Neural-network predictions for possibly hypothetical materials (not simulated directly):

We ran ML-r2SCAN+rVV10 with HSE06 band edges on Sm_Tl in orthorhombic SmTlSiS4 in P2_12_12_1, #19 (remark: further charges may be stable; 4f levels left out) and found that its (+/0) charge transition level below the CBM is 0.67 eV.